Surrogate-model predictions

With surrogate r2SCAN+rVV10, we obtain for AlInN$_2$ (100) (Pmc2$_1$) [wurtzite (11-20)] on top of strontium titanate (110) (Pm$\bar{3}$m) a work of separation of 2.12 J/m². With surrogate r2SCAN+rVV10, we obtain for beryllium (0001) (P6$_3$/mmc) on top of strontium tungstate (001) (I4$_1$/a) (remark: this method failed a lab check: work of separation) a work of separation of 0.5 J/m². With surrogate r2SCAN+rVV10, we obtain for trinickel silicide (100) (Pm$\bar{3}$m) on top of strontium molybdate (001) (I4$_1$/a) (remark: this method failed a lab check: work of separation) a work of separation of 1.22 J/m². Calculations on TiRe (110) (Pm$\bar{3}$m) on top of nickel monoboride (110) (Cmcm) with surrogate r2SCAN+rVV10 yield a work of separation of 4.67 J/m². Calculations on P21/m TaSe3(001) on Pm-3m HoRh(100) with surrogate r2SCAN+rVV10 yield a work of separation of 2.57 J/m². With surrogate r2SCAN+rVV10, we obtain for tantalum (110) (Im$\bar{3}$m) on top of dimolybdenum carbide (010) (Pbcn) a work of separation of 5.11 J/m². With surrogate r2SCAN+rVV10, we obtain for titanium monosilicide (001) (Pnma) on top of calcium tungstate (112) (I4$_1$/a) (remark: this method failed a lab check: work of separation) a work of separation of 1.21 J/m². Calculations on gold (001) on Ti-terminated Ti$_2$SC (0001) with surrogate r2SCAN+rVV10 (remark: this method has passed no lab check, and failed one on pairs that react) yield a work of separation of 4.39 J/m². With surrogate r2SCAN+rVV10, we obtain for barium carbonate (001) (Pnma) on top of silicon carbide (111)A (F$\bar{4}$3m) a work of separation of 1.46 J/m². With surrogate r2SCAN+rVV10, we obtain for lanthanum (111) (Fm$\bar{3}$m) on top of scandium trialuminide (110) (Pm$\bar{3}$m) a work of separation of 2.29 J/m². Calculations on indium phosphate (011) (Cmcm) on top of strontium molybdate (001) (I4$_1$/a) with surrogate r2SCAN+rVV10 yield a work of separation of 1.22 J/m². Calculations on ditantalum boride (101) (I4/mcm) on top of molybdenum mononitride (10$\bar{1}$0) (P6$_3$mc) with surrogate r2SCAN+rVV10 yield a work of separation of 4.56 J/m². With surrogate r2SCAN+rVV10, we obtain for Nb$_3$S$_4$ (10$\bar{1}$0) (P6$_3$/m) on top of cadmium metaarsenate (10$\bar{1}$2) (P$\bar{3}$1m) (remark: this method failed a lab check: work of separation) a work of separation of 1.79 J/m². Calculations on sodium fluoride (100) (Fm$\bar{3}$m) on top of AgLaOS (001) (P4/nmm) with surrogate r2SCAN+rVV10 yield a work of separation of 0.46 J/m². With surrogate r2SCAN+rVV10, we obtain for Cu$_6$Sn$_5$ (110) (C2/c) on top of iron diphosphide (101) (Pnnm) (remark: this method failed a lab check: work of separation) a work of separation of 1.98 J/m². With surrogate r2SCAN+rVV10, we obtain for P63/mmc Ru(10-11) on P-6m2 ZrTe(10-10) a work of separation of 2.06 J/m².